Values estimated by a neural network for known or invented materials (not first-principles results):

We ran ML-r2SCAN+rVV10 on Mn2Fe2BSb2 (space group P63/mmc) and found that its shear modulus is 43 GPa.
We ran ML-r2SCAN on 3C-SiC(110) contacted by PdZn and found that its interface energy is 2.2 J/m².
We ran ML-r2SCAN+rVV10 on amorphous aluminum calcium oxide (Al0.61Ca0.39O1.305) (remark: a learned potential made the glass) and found that its formation energy is -3.3 eV/atom.
We ran ML-r2SCAN+rVV10 on the Se_Ga + Ga_Se antisite pair in Ga2SSe2 (space group Cc) (charge: 0) and found that its energy to exchange two nearby atoms is 3.6 eV.
We ran ML-r2SCAN on AcNd3PrS3 (space group Pmn21) and found that its bulk modulus is 64 GPa.
We ran ML-r2SCAN on amorphous SiO2/HfO2 with a dipole layer of Tm oxide (remark: a learned potential made the glass; this method failed a lab check; the HfO2 is largely crystalline) and found that its threshold shift is -0.24 V.
When F32MgNi3Y8 (space group C2/m) is calculated with ML-r2SCAN+U and HSE06, the electronic permittivity is 2.2.
We ran ML-HSE06 on Li at the Ca position (LiCa) in calcium nitride fluoride (space group Fd-3m) (remark: further charges may be stable) and found that its transition level above valence band (0/-1) is 0.7 eV.
We ran ML-r2SCAN on AgAl2F12Na5 (space group R3) and found that its bulk modulus is 56 GPa.
When Te and Cd on each other's sites in Cd6SiTe3Se3S (space group P-1) (charge: 0) is calculated with ML-r2SCAN+rVV10, the energy to exchange two nearby atoms is 2.5 eV.
We ran ML-PBEsol on TaNb3Co8 (space group P6/mmm) and found that its resistivity at 300 K is 85 μΩ cm.
We ran ML-r2SCAN with HSE06's shift on amorphous Se-Si-Te (33 at.% Si and 15 at.% Te, balance Se) (remark: a learned potential made the glass; this method failed a lab check) and found that its estimated Tauc gap is 2.0 eV.
When an O interstitial (O_i) in GeO2Si2 (space group P1) is calculated with ML-r2SCAN with HSE06 band edges (remark: further charges may be stable), the transition level above valence band (+1/0) is 0.1 eV.
We ran ML-r2SCAN+rVV10 with HSE06 band edges on cubic ZnTe(100) on orthorhombic CaTiO3(100) and found that its valence offset (film less substrate) is 3.3 eV.
When Al0.3125Ga0.6875As0.5Sb0.5/CdSSe (Se fraction 0.9375) on a (001) InAs substrate is calculated with ML-HSE06 with spin–orbit coupling (remark: this method failed a lab check), the hole barrier from the first layer into the second is 1.2 eV.
When amorphous BaAlSiON (19 at.% Ba, 17.6 at.% Al, 7.5 at.% Si, 47 at.% O and 8.9 at.% N) is calculated with ML-r2SCAN+rVV10 (remark: a learned potential made the glass), the Young's modulus is 68 GPa.